Estimates for ideal, clean interfaces

Compound	Functional	Remark	Work of separation [J m⁻²]
film of TaSi$_2$(10$\bar{1}$0) on TiNiSn(110)	ML-r²SCAN+rVV10	this method failed a lab check: work of separation	3.06